A fitted model's guesses for known or invented materials:

ML-r²SCAN+U, with HSE06's ε∞ predicts that monoclinic WCrO<sub>6</sub> [P2<sub>1</sub>/c] has a static ε<sub>r</sub> of 22.7.

ML-DFT (r2SCAN) gives tetragonal Al<sub>2</sub>CaN<sub>2</sub>O<sub>8</sub> [P4/m] a static ε<sub>r</sub> of 6.8.

ML-hybrid DFT (HSE06) predicts that monoclinic Mo<sub>2</sub>V<sub>2</sub>HfO<sub>13</sub> [Pc] has a static ε<sub>r</sub> of 13.7.

ML-r²SCAN and r²SCAN+rVV10 gives hexagonal Cu<sub>3</sub>Nd<sub>9</sub>SiGe<sub>2</sub>S<sub>21</sub> [P6<sub>3</sub>] a static ε<sub>r</sub> of 14.7.

ML-r²SCAN and r²SCAN+rVV10 gives triclinic BaH<sub>10</sub>C<sub>3</sub>S<sub>2</sub>O<sub>6</sub> [P-1] a static ε<sub>r</sub> of 5.24.

ML-r²SCAN and HSE06 gives tetragonal PuCu<sub>2</sub>LaO<sub>2</sub>Te<sub>2</sub> [P4mm] a static ε<sub>r</sub> of 20.5.

ML-DFT (r2SCAN) predicts that monoclinic Sr<sub>3</sub>SeO<sub>6</sub> [Cc] has a static ε<sub>r</sub> of 13.4.

ML-DFT (r2SCAN) gives Ca3N2 [Pn-3m] a static ε<sub>r</sub> of 20.4.

ML-DFT (r2SCAN) predicts that Bi2CeO5 [Pnma] has a static ε<sub>r</sub> of 51.4.

ML-r²SCAN, with HSE06's ε∞ gives CaLa3Ti3Cd2Bi3O18 [P-1] a static ε<sub>r</sub> of 56.2.

ML-r²SCAN+rVV10 predicts that monoclinic CdCo<sub>4</sub>As<sub>2</sub>I<sub>4</sub> [P2<sub>1</sub>] has a static ε<sub>r</sub> of 12.2.

ML-r²SCAN+U and HSE06 predicts that ZnMnAl2O6 [P-1] has a static ε<sub>r</sub> of 12.4.

ML-r²SCAN and r²SCAN+rVV10 predicts that hexagonal Na<sub>3</sub>Sb<sub>2</sub>P [P-62m] has a static ε<sub>r</sub> of 12.2.

ML-r²SCAN+U and HSE06 predicts that triclinic Mo<sub>4</sub>Be<sub>5</sub>La<sub>4</sub>O<sub>22</sub> [P-1] has a static ε<sub>r</sub> of 19.9.

ML-DFT (r2SCAN) predicts that tetragonal Be<sub>2</sub>CTiN<sub>4</sub> [I-4] has a static ε<sub>r</sub> of 12.6.

ML-r²SCAN and r²SCAN+rVV10 gives trigonal PaGaTe<sub>3</sub> [P-31m] a static ε<sub>r</sub> of 25.3.

ML-hybrid DFT (HSE06) predicts that benitoite-type CdKP<sub>3</sub>O<sub>9</sub> has a static ε<sub>r</sub> of 5.43.

ML-DFT (r2SCAN) gives orthorhombic selenium trioxide [Ama2] a static ε<sub>r</sub> of 5.74.

ML-DFT (r2SCAN) predicts that triclinic Ga<sub>7</sub>AuGd<sub>8</sub>O<sub>24</sub> [P-1] has a static ε<sub>r</sub> of 22.3.

ML-DFT (r2SCAN) predicts that rhombohedral K<sub>2</sub>BaS<sub>2</sub>O<sub>8</sub> [R-3m] has a static ε<sub>r</sub> of 8.7.

ML-DFT (r2SCAN) predicts that orthorhombic LiK<sub>3</sub>P<sub>2</sub>O<sub>7</sub> [C222<sub>1</sub>] has a static ε<sub>r</sub> of 6.9.

ML-r²SCAN and r²SCAN+rVV10 gives orthorhombic UPbLiS<sub>4</sub> [Imma] a static ε<sub>r</sub> of 21.2.

ML-DFT (r2SCAN) gives CsK(BF4)2 [R-3m] a static ε<sub>r</sub> of 4.74.

ML-DFT (r2SCAN) predicts that hexagonal NbP<sub>3</sub>O<sub>9</sub>·3H<sub>2</sub>O [P-6] has a static ε<sub>r</sub> of 6.7.

ML-B3LYP predicts that Pb7SrZr8O24 [P1] has a static ε<sub>r</sub> of 65.4.

ML-DFT (r2SCAN) predicts that BaZn3Zr4O12 [Pm] has a static ε<sub>r</sub> of 30.3.

ML-DFT (r2SCAN) predicts that monoclinic Sn<sub>3</sub>Ca<sub>2</sub>O<sub>8</sub> [C2/m] has a static ε<sub>r</sub> of 9.1.

ML-DFT (r2SCAN) predicts that tetragonal Y<sub>2</sub>Si<sub>2</sub>Te<sub>5</sub>S<sub>2</sub> [I-42m] has a static ε<sub>r</sub> of 13.6.

ML-DFT (r2SCAN) predicts that monoclinic C<sub>5</sub>H<sub>11</sub>CuNO<sub>7</sub>S [P2<sub>1</sub>] has a static ε<sub>r</sub> of 4.64.

ML-DFT (r2SCAN) gives orthorhombic ordered Mg<sub>0.4</sub>Cd<sub>0.6</sub>Te [Pmm2] a static ε<sub>r</sub> of 9.1.

ML-r²SCAN and PBEsol+U gives monoclinic AlYMnS<sub>4</sub> [P2/c] a static ε<sub>r</sub> of 13.7.

ML-DFT (r2SCAN) gives monoclinic Ga<sub>2</sub>Sr<sub>2</sub>O<sub>5</sub> [P2<sub>1</sub>/m] a static ε<sub>r</sub> of 9.9.